Output of a DFT surrogate for known or invented materials (not calculations):

1. NaCa2Zr2InSi2O12 (P-1, no. 2): ML-r2SCAN meta-GGA electronic permittivity 3.40
2. NaCe3GeSeS7 (P21/c, no. 14): ML-HSE06 hybrid DFT electronic permittivity 5.94
3. Sr2MgS3 (I-4m2, no. 119): ML-r2SCAN and r2SCAN+rVV10 electronic permittivity 4.41
4. Ag2SnHg3S6 (I-42m, no. 121): ML-r2SCAN and r2SCAN+rVV10 electronic permittivity 9.1